Estimates for ideal, clean interfaces

formula; theory; remark; result
InPS₄(100)/CaAl₄O₇(100); estimated r²SCAN+rVV10; -; interface separation energy 0.43 J m-2
tetragonal YSi₂(101)/PtIn₂(110); estimated r²SCAN+rVV10; -; interface separation energy 1.82 J m-2
Au(111)/AgScO₂(0001); estimated r²SCAN+rVV10; this method failed a lab check: work of separation; interface separation energy 1.62 J m-2
WSi₂(101)/YCu₅(112̄1); estimated r²SCAN+rVV10; -; interface separation energy 3.25 J m-2
Ir(110)/Al(110); estimated r²SCAN+rVV10; -; interface separation energy 6.65 J m-2
ScPt₃(110)/Bi₂S₃(100); estimated r²SCAN+rVV10; this method failed a lab check: work of separation; interface separation energy 1.62 J m-2
Ge(100)/K₂HgO₂(001); estimated r²SCAN+rVV10; -; interface separation energy 0.71 J m-2
P63/mmc AuSn(0001) on Fm-3m Cs2TeCl6(111); estimated r²SCAN+rVV10; this method failed a lab check: work of separation; interface separation energy 0.3 J m-2
R-3m Bi(01-12) on Pn-3m Cu2O(110); estimated r²SCAN+rVV10; this method failed a lab check: work of separation; interface separation energy 1.08 J m-2
TaN(101̄0) [P6̄m2]/BaMgF₄(010); estimated r²SCAN+rVV10; this method failed a lab check: work of separation; interface separation energy 0.48 J m-2
ScN(100)/KF(100); estimated r²SCAN+rVV10; -; interface separation energy 0.33 J m-2
R-3m PtTe(0001) on P63/mmc AuSn(10-10); estimated r²SCAN+rVV10; -; interface separation energy 0.72 J m-2
Cs₂P₃(001)/GdAlO₃(110); estimated r²SCAN+rVV10; -; interface separation energy 0.48 J m-2
Pb(100)/YCo₅(0001); estimated r²SCAN+rVV10; -; interface separation energy 2.31 J m-2
SrPd₅(101̄0)/Cu₃Au(111); estimated r²SCAN+rVV10; -; interface separation energy 3.25 J m-2
TaSb₂(201̄)/SnS₂(0001); estimated r²SCAN+rVV10; this method failed a lab check: work of separation; interface separation energy 0.3 J m-2
Pm-3m YbPd(110) on R-3m NaHF2(11-20); estimated r²SCAN+rVV10; this method failed a lab check: work of separation; interface separation energy 0.84 J m-2
Fm-3m Co(111) on P3121 AlAsO4(0001); estimated r²SCAN+rVV10; this method failed a lab check: work of separation; interface separation energy 1.43 J m-2
Fm-3m PbF2(111) on Cmc21 Si2N2O(110); estimated r²SCAN+rVV10; -; interface separation energy 1.58 J m-2
Au(001) on top of NaF(110); estimated r²SCAN+rVV10; this method failed a lab check: a work of adhesion's change between two substrates; work of interfacial separation per unit area 0.5 J m-2
Cmcm NiB(010) on Pm-3m TbHg(110); estimated r²SCAN+rVV10; -; interface separation energy 2.81 J m-2
Na(110) on top of tetragonal zirconia-type HfO₂(001); estimated r²SCAN+rVV10; this method failed a lab check: a work of adhesion's change between two substrates; work of interfacial separation per unit area 0.76 J m-2
ZrSi(010)/NiSb(101̄1); estimated r²SCAN+rVV10; -; interface separation energy 2.68 J m-2
C2/m Gd3BiO3(100) on Fm-3m LiBr(100); estimated r²SCAN+rVV10; -; interface separation energy 0.59 J m-2